Calculated results with some random noise added

approximate HSE06 predicts that a complex of hafnium on the aluminum site and zirconium on the aluminum site in sapphire (aluminum oxide) (remark: some electrons of Hf_Al–Zr_Al(-3) may be the host's own) has a transition level above valence band (-2/-3) of 8.02 eV. approximate HSE06 gives a complex of yttrium on the zirconium site and yttrium on the zirconium site in monoclinic zirconium dioxide (#14) (remark: the host may rearrange around Y_Zr–Y_Zr(+2); the host may rearrange around Y_Zr(+1)) a binding energy (positive if they attract) (Fermi level at the host's own trapped hole's level) of 1.21 eV. approximate HSE06 gives a complex of calcium on the hafnium site and the fluorine interstitial in m-hafnia (remark: Ca_Hf–F_i(-1) can rearrange into a lower defect; the host may rearrange around Ca_Hf–F_i(-1); Ca_Hf–F_i can rearrange into a lower defect; the host may rearrange around Ca_Hf(0); F_i(+1) can rearrange into a lower defect; F_i can rearrange into a lower defect) a binding energy (positive if they attract) (Fermi level at the host's own trapped hole's level) of 0.69 eV. approximate HSE06 gives P on C's site next to interstitial H in 4H-SiC (P63mc) a binding energy (positive if they attract) (P_C(+1) + H_i(+1) → P_C–H_i(+2)) of -0.47 eV.